Within ML-r²SCAN+rVV10 with HSE06 band edges, Nb(110) on HfGeO4(001) (scheelite structure) is found to have an n-SBH of 1.83 eV.
Ni(001) on Ca-ended CaZrO3(010) (orthorhombic perovskite structure) was studied in ML-r²SCAN+rVV10 with HSE06 band edges, where its n-SBH equals 2.06 eV.
a film of Ga(010) on Sr<sub>2</sub>TiO<sub>4</sub>(001) was studied in ML-r²SCAN+rVV10 with HSE06 band edges, where its n-SBH equals 0.33 eV.
Within ML-r²SCAN+rVV10 with HSE06 band edges, a film of CuZn(110) on LaScO<sub>3</sub>(100) is found to have an n-SBH of 2.46 eV.
Within ML-r²SCAN+rVV10 with HSE06 band edges, CuZn(110) on Sr-ended SrHfO3(010) (orthorhombic perovskite structure) is found to have an n-SBH of 2.71 eV.
a film of Rh(001) on corundum-type Al<sub>2</sub>O<sub>3</sub>(01−12) was studied in ML-r²SCAN+rVV10 with HSE06 band edges, where its n-SBH equals 4.49 eV.
a film of K(110) on ZnF<sub>2</sub>(110) was studied in ML-r²SCAN+rVV10 with HSE06 band edges, where its n-SBH equals 0.22 eV.
Pt(001) on BeO(10−10) (wurtzite structure) was studied in ML-r²SCAN+rVV10 with HSE06 band edges, where its n-SBH equals 6.06 eV.
a film of Bi(0001) on Sc<sub>2</sub>O<sub>3</sub>(110) was studied in ML-r²SCAN+rVV10 with HSE06 band edges, where its n-SBH equals 2.93 eV.
Within ML-r²SCAN+rVV10 with HSE06 band edges, In(101) on PbWO4(101) (scheelite structure) is found to have an n-SBH of 1.56 eV.
a film of Pd(001) on SnO<sub>2</sub>(110) was studied in ML-r²SCAN+rVV10 with HSE06 band edges, where its n-SBH equals 0.16 eV.
a film of CuPd(110) on Mg<sub>2</sub>SiO<sub>4</sub>(100) was studied in ML-r²SCAN+rVV10 with HSE06 band edges, where its n-SBH equals 3.84 eV.
Within ML-r²SCAN+rVV10 with HSE06 band edges, TiAl(101) on Li2SiO3(100) (lithium metasilicate structure) is found to have an n-SBH of 2.36 eV.
TiN(001) on Li2CO3(001) (zabuyelite structure) was studied in ML-r²SCAN+rVV10 with HSE06 band edges, where its n-SBH equals 2.00 eV.
Within ML-r²SCAN+rVV10 with HSE06 band edges, a film of Na(110) on YPO<sub>4</sub>(100) is found to have an n-SBH of 2.17 eV.
Within ML-r²SCAN+rVV10 with HSE06 band edges, a film of Cd(0001) on Li<sub>3</sub>PO<sub>4</sub>(010) is found to have an n-SBH of 4.28 eV.
Within ML-r²SCAN+rVV10 with HSE06 band edges, Pb(001) on SnO2-ended BaSnO3(001) (cubic perovskite structure) is found to have an n-SBH of -0.16 eV.
Within ML-r²SCAN+rVV10 with HSE06 band edges, Ni(111) on Ti-ended CaTiO3(010) (orthorhombic perovskite structure) is found to have an n-SBH of 0.57 eV.
Within ML-r²SCAN+rVV10 with HSE06 band edges, a film of Zn(0001) on quartz-type SiO<sub>2</sub>(0001) is found to have an n-SBH of 2.30 eV.
Within ML-r²SCAN+rVV10 with HSE06 band edges, a film of Ru(0001) on Si<sub>2</sub>N<sub>2</sub>O(110) is found to have an n-SBH of 4.23 eV.
a film of Cu<sub>3</sub>Au(111) on 4H-type SiC(10−10) was studied in ML-r²SCAN+rVV10 with HSE06 band edges, where its n-SBH equals 1.79 eV.
Within ML-r²SCAN+rVV10 with HSE06 band edges, Bi(0001) on Sc2Si2O7(111) (thortveitite structure) is found to have an n-SBH of 2.41 eV.
Within ML-r²SCAN+rVV10 with HSE06 band edges, a film of Pd(001) on Sr-terminated SrHfO<sub>3</sub>(010) is found to have an n-SBH of 3.06 eV.
a film of Ni(111) on SrMoO<sub>4</sub>(112) was studied in ML-r²SCAN+rVV10 with HSE06 band edges, where its n-SBH equals 1.06 eV.